{"compound": "IrTe2 in contact with 6H-SiC (000-1)", "method": "ML-r2SCAN meta-GGA", "interface energy [J/m2]": 1.03}
{"compound": "tetragonal Al5Si3", "space_group": "I4/mcm", "system": "Al vacancy hopping, path: the easiest", "method": "ML-r²SCAN on a learned potential's paths", "activation energy for migration [eV]": 0.50}
{"compound": "cubic ordered Cs0.125Na0.125Li0.75F(321) surface", "space_group": "Pm-3m", "system": "from the bulk band edges", "method": "ML-HSE06 hybrid DFT", "ionization potential [eV]": 8.41}
{"compound": "triclinic Sn5Sb(211) surface", "space_group": "P-1", "method": "ML-r2SCAN meta-GGA", "surface energy per unit area [J/m2]": 0.49}
{"compound": "monoclinic Fe2NF3", "space_group": "P21/c", "method": "ML-r2SCAN meta-GGA", "shear modulus [GPa]": 37.6}
{"compound": "Cu5HfO4(BO3)2", "space_group": "Pnma", "method": "ML-r²SCAN+U", "hole effective mass [m_0]": 5.2}
{"compound": "In0.125Al0.875As0.5625Sb0.4375/Ga0.875Al0.125Sb interface, (001) orientation, at the in-plane lattice constant of GaSb", "method": "ML-HSE06 + SOC", "remark": "this method failed a lab check", "barrier height for electrons going from In0.125Al0.875As0.5625Sb0.4375 to Al0.125Ga0.875Sb [eV]": -0.06}
{"compound": "Imma SiB3(010) on I-42d CuGaSe2(101)", "method": "ML-r²SCAN+rVV10 with HSE06 band edges", "barrier height for holes going from SiB3 to CuGaSe2 [eV]": -0.43}